compound, space group, theory, result
PbAgAuGeS4, C2, ML-r²SCAN+rVV10 and r²SCAN, Fröhlich coupling constant α for holes 1.48
intermetallic Y3NiNb3, C2/m, ML-r²SCAN, Poisson's ratio (μ) 0.340